{"compound": "Ba2AgRuO6", "space_group": "Pmc2_1", "method": "ML-r2SCAN", "cohesive energy [eV/atom]": 4.7}